Rough figures, taken from calculations and perturbed at random

corundum (aluminium oxide), C_Al-La_Al pair by approximate DFT-HSE06 (remark: C_Al–La_Al(-4) has rearranged away from the named sites; the host may rearrange around C_Al–La_Al(-4); C_Al–La_Al(-4) may not be converged; the host may rearrange around C_Al(-3)) -> binding energy (energy cost of separating the pair) for C_Al[3-] + La_Al[0] + e⁻ -> (C_Al–La_Al)[4-] 2.55 eV
β-carborundum, B_C-O_C pair by approximate DFT-HSE06 -> binding energy (energy cost of separating the pair) for neutral pair from neutral constituents 2.98 eV
c-elemental silicon, Bi_Si-S_Si pair by approximate DFT-HSE06 -> binding energy (energy cost of separating the pair) for Bi_Si[+] + S_Si[0] -> (Bi_Si–S_Si)[+] 1.02 eV
beta-gallia (space group C2/m, monoclinic), Fe_Ga-Li_Ga pair by approximate DFT-HSE06 -> binding energy (energy cost of separating the pair) for Fe_Ga[0] + Li_Ga[-] -> (Fe_Ga–Li_Ga)[-] 0.65 eV
indium gallium zinc oxide (space group P2/m, monoclinic), Si_Ga-V_O pair, ordered alloy phase by approximate DFT-HSE06 -> binding energy (energy cost of separating the pair) for Si_Ga[+] + V_O[2+] -> (Si_Ga–V_O)[3+] -0.22 eV
zinc-blende gallium(III) arsenide, Mg_Ga-Zn_Ga pair by approximate DFT-HSE06 (remark: Mg_Ga–Zn_Ga(-1) may not be converged) -> binding energy (energy cost of separating the pair) for Mg_Ga[-] + Zn_Ga[-] + h⁺ -> (Mg_Ga–Zn_Ga)[-] 0.25 eV
alpha-quartz SiO2 (space group P3221), N on O's site next to N on O's site by approximate DFT-HSE06 (remark: the host may rearrange around N_O–N_O(0); N_O–N_O(0) may not be converged) -> binding energy (energy cost of separating the pair) for neutral pair from neutral constituents 1.39 eV
monoclinic zirconium oxide, Mg_Zr-H_i pair by approximate DFT-HSE06 (remark: the host may rearrange around Mg_Zr–H_i(+1)) -> (+/-) defect level above the top of the valence band 1.16 eV
tetragonal rutile stannic oxide, Zn_Sn-V_O pair by approximate DFT-HSE06 -> (+/0) defect level above the top of the valence band 0.56 eV
baddeleyite-type hafnium dioxide, Ti_Hf-Zr_Hf pair by approximate DFT-HSE06 -> (0/-) defect level above the top of the valence band 4.06 eV
ordered ferroelectric hafnium zirconate (space group Pc, monoclinic), S diffusing interstitially, doubly negative by approximate DFT-HSE06 (remark: In r2SCAN a form with the displaced host atom further from the guest, or the host further rearranged, lies up to 0.2 eV below the lowest compact form) -> ΔEm for migration in the (0 1 0) plane 1.51 eV